Machine-learning estimates, not calculations

## Im-3m Na(100) on I4/mmm BaO2(110)
ML-predicted r²SCAN+rVV10 results
remark: this method failed a lab check: work of separation
work of separation: 0.44 J/m^2

## Fm-3m Co(111)/I4/mmm Ca₄As₂O(101) stack
ML-predicted r²SCAN+rVV10 results
remark: this method failed a lab check: work of separation
work of separation: 1.68 J/m^2

## Fd-3m LaMg₂(110)/Fm-3m Rh(110) stack
ML-predicted r²SCAN+rVV10 results
work of separation: 4.15 J/m^2

## P-3m1 Co₂AlSi₂(0001)/P4mm BaTiO₃(100) stack
ML-predicted r²SCAN+rVV10 results
remark: this method failed a lab check: work of separation
work of separation: 1.3 J/m^2